Rough figures, taken from calculations and perturbed at random.

We report the approximate HSE migration barrier in the (0 0 1) plane for migration of the Zr interstitial in 4H-SiC (q=0, unpaired electrons: 2) (remark: If the spin changes on the way, to 0 unpaired electrons, the barrier in r2SCAN could be as low as 1.45 eV; If the spin changes on the way, to 0 unpaired electrons, the barrier in HSE06 could be as low as 1.50 eV) as about 2.6 eV.
For migration of the Cr interstitial in wurtzite BeO (q=0, unpaired electrons: 4), the approximate r²SCAN 3D migration barrier is 1.69 eV.
Note that the approximate HSE 3D migration barrier for V$_{Si}$-mediated B$_{Si}$ diffusion in 3C-SiC (q=0, unpaired electrons: 1) is about 7.49 eV.
At the approximate r²SCAN level, the migration energy along [0 0 1] for migration of the O interstitial in β-Si$_{3}$N$_{4}$ (q=0) is 1.27 eV.
